# Values estimated by a neural network for materials that may not exist

* MgInSiSe4 (Pc), In on Si's site: ML-r²SCAN with HSE06 band edges (remark: further charges may be stable) acceptor ionization energy (−/0) 0.8 eV
* a-Al0.9Hf0.1O0.93N0.42: ML-r²SCAN+rVV10 (remark: a learned potential made the glass) formation energy per atom (E_form) -2.6 eV atom⁻¹
* In0.375Al0.625Sb/In0.1875Al0.8125Sb on In0.3125Ga0.6875Sb(001): ML-HSE06 + spin-orbit coupling (remark: this method failed a lab check) conduction band offset of the second layer with respect to the first layer 0.1 eV
* cubic Sc6Se2N (Fm-3m), (110)-oriented surface: ML-r²SCAN vacuum work function 3.1 eV
* A-Nd2O3(0001) on a trigonal Al2O3(0001) substrate, coincidence cell 2: ML-r²SCAN+rVV10 with HSE06 band edges (remark: 4f levels left out) valence band offset of the film with respect to the substrate 0.7 eV
* orthorhombic IrAs3S6 (Ibam): ML-r²SCAN+rVV10 incompressibility 34 GPa
* Sc2O3 (I4/m), (120) surface, from the bulk band edges: ML-r²SCAN ionization energy 6.3 eV
* 4H-CdBr2(0001) [4H polytype] on an orthorhombic SiSe2(010) substrate: ML-r²SCAN+rVV10 with HSE06 band edges valence band offset of the film with respect to the substrate -1.6 eV